Compound, Space group, Functional, Result
AcLa4Nb6Sn6Rh14, #1, ML-r2SCAN, spectral extent of optical hyperbolicity 0.000 eV
RaHf8C2N8, #10, ML-r2SCAN, interband contribution to ε_2 at 1.25 eV 4.37
CsAlZnCuPSe3, #1, ML-r2SCAN+rVV10 and r2SCAN, largest longitudinal piezoelectric stress constant 0.24 C/m²
Y2Mn4Al2Cu2S13, #79, ML-r2SCAN, bulk-to-shear modulus ratio 2.56
Cs5VIr4Se12 (cesium vanadium iridium selenide), #84, ML-r2SCAN+rVV10 shifted to the HSE06 gap, Δn (long-wavelength limit) 0.261
SrCa5S6 (strontium calcium sulfide), #12, ML-r2SCAN, strongest infrared line wavenumber 215 cm^-1
Y4Ti6CuSi, Pmmm, ML-r2SCAN, Young's modulus 100 GPa
Mg3NbAl2GaAu, P4/nmm, ML-r2SCAN, plasmonic quality factor −ε_1/ε_2 at 633 nm 0.07